| formula | symmetry | method | estimated band gap [eV] |
|---|---|---|---|
| Tl2TeBr4 | I4/mmm | ML-HSE | 2.06 |
| Li2AuMgSb2 | I-42d, No. 122 | ML-HSE | 0.00 |
| MnCrPdSe5 | P-1, No. 2 | ML-HSE | 0.00 |
| BaW2O7 | C2/c, No. 15 | ML-HSE | 4.45 |
| Sr3AlO3NHF | Pnma, No. 62 | ML-HSE | 5.01 |
| ZnAlSbSe | Pmm2, No. 25 | ML-GW (G0W0 from HSE06) | 1.38 |
| K3Ta2AsSe11 | Cc | ML-HSE | 2.00 |
| Sr5TaN4Pt2 | Amm2, No. 38 | ML-HSE | 0.00 |
| Sr3ZrO5 | I4/mcm, No. 140 | ML-HSE | 4.30 |
| Sr4SnS5 | I4, No. 79 | ML-HSE | 2.57 |
| C13F16Br2O2S | P-1, No. 2 | ML-HSE | 4.38 |
| AgHg2AlSe4 | Pmn21 | ML-HSE | 1.07 |
| Ca3Mg2Al4InCu6O13 | P4mm | ML-HSE | 0.00 |
| Li2Fe3N3 | P2_12_12, No. 18 | ML-HSE | 0.98 |
| NbVO5 | Cmcm, No. 63 | ML-HSE | 3.31 |
| MnSn5Se2S5 | P-62m, No. 189 | ML-HSE | 0.24 |
| Cs7ThTeAs7P14Se43 | P-1 | ML-GW (G0W0 from r²SCAN) | 1.87 |
| CrRhTiO6 | P4_2nm, No. 102 | ML-HSE | 0.37 |
| In2GeS | I-42d, No. 122 | ML-QSGW | 0.84 |
| Na2Ag2ThS4 | Ibam, No. 72 | ML-HSE | 2.47 |
| CsAgAl2Se4 | Ima2 | ML-HSEsol | 3.09 |
| K4CdAsP | P2_1/m, No. 11 | ML-HSE | 1.22 |
| Ba2SrBr6 | P2_1/c, No. 14 | ML-HSE | 5.79 |
| Sc5O4N2 | Cmcm, No. 63 | ML-HSE | 0.00 |
| TiSi8TcB6W7 | C2/m, No. 12 | ML-HSE | 0.00 |
| Sr24Ti7SiO40 | I-4m2, No. 119 | ML-HSE | 4.26 |
| Zr4NbSbO13 | C2/m, No. 12 | ML-HSE | 4.07 |
| Ra2B2O5 | P-1, No. 2 | ML-DD-r²SCANH with spin-orbit coupling | 6.96 |
| Be2AlGe2N5 | P-3m1, No. 164 | ML-HSE | 3.19 |
| Ac2Sn2O3Se2 | I4/mmm, No. 139 | ML-HSE | 0.76 |
| Ba3InGa2O8 | P2_1/c, No. 14 | ML-HSE | 2.33 |
| Rb2PtCl4Br2 | C2/m | ML-HSE | 2.60 |